Approximate values from a learned model for real and hypothetical materials (not first-principles results):

Within ML-r2SCANh, K2Ti6O13 [P31c] is found to have a high-frequency relative permittivity of 4.52.
A (101)-oriented surface of CuMgSnS4 [Imma] was studied in ML-RPBE, where its C adsorption energy (RPBE) equals 3.44 eV.
Within ML-r2SCAN, a (001)-oriented surface of Tm3B5O12 [Pmna] (remark: 4f levels left out) is found to have a VBM depth below vacuum of 6.31 eV.
Within ML-HSE06 on a learned potential's paths, Ge hopping between interstitial positions in Mg2Ge [Fm-3m] (path: the easiest) is found to have an activation energy for migration of 1.33 eV.
O on F's site in KMgF3 [Pnma] was studied in ML-r2SCAN with HSE06 band edges (remark: further charges may be stable), where its trap level Et − Ev (1-/0) equals 5.00 eV.
Within ML-r2SCAN, MnZn15Fe15Cu5 [Pm-3m] is found to have an incompressibility of 136 GPa.
Within ML-r2SCAN, Al3Ca on amorphous HfO2 (remark: a learned potential made the glass; this method failed a lab check) is found to have an effective work function of the metal on the dielectric of 3.28 eV.
iridium(001) deposited on zinc oxide (10−10) was studied in ML-r2SCAN+rVV10 with HSE06 band edges, where its Ec − EF at the interface equals 0.46 eV.
HfTiZnRh [Cmcm] was studied in ML-r2SCAN, from the Fermi surface, where its average plasma frequency equals 3.04 eV.
Within ML-DD-RSH-CAM, Mg_{Ga} in Ga2O3 [C2/m] (remark: further charges may be stable) is found to have a trap level Et − Ev (1-/0) of 2.02 eV.
Within ML-PBEsol, Ti12Al15Ge3BTe2 [P2/m] is found to have an intrinsic resistivity at 300 K of 40.6 μΩ cm.
Within ML-r2SCAN, Ru2P on H-terminated diamond(111) is found to have an energy per unit interface area of 0.44 J/m^2.
H6C10SeSN2 [Pmm2] was studied in ML-HSE06, where its estimated band gap Eg equals 2.43 eV.
Within ML-r2SCAN, the Ti3Ga/gallium nitride (000-1) contact is found to have an energy per unit interface area of -1.69 J/m^2.
Within ML-r2SCAN+D3, amorphous Si28Te57Se15 (remark: a learned potential made the glass) is found to have a form. energy of -0.05 eV atom⁻¹.
the tungsten disilicide (110)–single-layer molybdenum disulfide interface was studied in ML-r2SCAN+rVV10, where its unrelaxed work of adhesion equals 0.95 J/m^2.
the interface of β-Al0.5In0.25Ga1.25O3 with β-AlInxGa1−xO3 (x = 0.25), coherently strained to (−201)-oriented β-AlIn0.25Ga0.75O3 was studied in an ML model of a dielectric-dependent hybrid+SOC (remark: this method failed a lab check), where its VBM of β-Al0.5In0.25Ga1.25O3 relative to β-AlIn0.25Ga0.75O3 equals 0.21 eV.
CaZn(PO4)(OH) [P2_12_12_1] was studied in ML-r2SCAN, where its high-frequency relative permittivity equals 2.97.
A (001)-oriented surface of GaSe3 [P2_1/m] (from the bulk band edges) was studied in ML-r2SCAN+rVV10, where its VBM depth below vacuum equals 5.31 eV.
The (2-1-11) surface of V12CN2 [P312] was studied in ML-r2SCAN, where its specific surface energy equals 2.76 J/m^2.
Within ML-r2SCAN+rVV10, amorphous Y33Al17Se27Te23 (remark: a learned potential made the glass) is found to have an energy of formation from the elements of -1.24 eV atom⁻¹.
Within ML-r2SCAN+rVV10, amorphous W54Al32Pd14 oxide (remark: a learned potential made the glass) is found to have a Young's modulus (Y) of 48.1 GPa.
Ba9Ra6Cu5O20 [P1] was studied in ML-r2SCAN, where its estimated band gap Eg equals 0.78 eV.
O in Pt at 800 K was studied in ML-r2SCAN, where its Gibbs energy of GB segregation equals -0.47 eV.